Ba₂CuIn₃ [Cm] by ML-r²SCAN+rVV10 -> estimated VBM–CBM gap 0.00 eV
monolayer MoSe₂ in contact with Mg(0001) by ML-r²SCAN+rVV10 with HSE06 band edges (remark: this method failed a lab check) -> electron barrier height 0.54 eV
amorphous Al₂O₃–Ta₃Re interface, with 4.5 O/nm² at the interface by ML-r2SCAN (remark: a learned potential made the glass; this method failed a lab check) -> effective metal work function 4.16 eV
GaO(NO3) [P61] by ML-r2SCAN -> bulk elastic modulus 20.8 GPa
NdHf₂Ru₃ [P3̄m1], (101̄1)-oriented surface by ML-r2SCAN -> surface formation energy 2.13 J/m²
a-Ge₄₅Ga₅Si₄Se₄₀Te₆ by an ML model of a learned potential -> ρ_mass 4.67 g/cm^3
tetragonal Sn(100) deposited on fergusonite NdNbO₄(010) by ML-r²SCAN+rVV10 with HSE06 band edges (remark: this method failed a lab check; 4f levels left out) -> electron barrier height 1.03 eV
NaRbAu2O2 [P41212] by ML-r²SCAN+rVV10 -> estimated VBM–CBM gap 2.04 eV
ThNi8Bi4Pd [R3] by ML-PBEsol -> shear modulus 34.3 GPa
Cd₃Cr₉TeS₁₅ [Pm] by ML-HSE06 -> optical dielectric constant 8.2
FeSb(PO₄)₂ [P2₁/m] by ML-r2SCAN (remark: without LO-TO splitting) -> highest-frequency Γ mode without LO–TO splitting 1204 cm^-1
LiPO₃ClH₃ [P6₃], chlorine self-interstitial (Clᵢ) by ML-r²SCAN with HSE06 band edges (remark: further charges may be stable) -> E(0/-1) - E_VBM 2.65 eV